Calculated results with some random noise added

With approximate HSE06, we obtain for Au on Si's site next to interstitial Na in diamond cubic Si (space group Fd-3m) a ε(+1/0) measured down from the conduction band edge of 0.63 eV.

With approximate HSE06, we obtain for one Y atom in place of a host Hf atom immediately neighbouring Y substituting for Hf in polar orthorhombic HfO2 (space group Pca21) a ε(0/-2) − E_V of 1.14 eV.

With approximate HSE06, we obtain for Al on Si's site next to As on Si's site in 4H-SiC (space group P63mc) a charge-conserving binding energy for Al_Si(-1) + As_Si(+1) → Al_Si–As_Si(0) of 0.41 eV.

Calculations on the Ge_Zr-Y_Zr pair in monoclinic ZrO2 with approximate HSE06 (remark: the host may rearrange around Ge_Zr–Y_Zr(+1)) yield a transition level above valence band (+1/0) of 0.43 eV.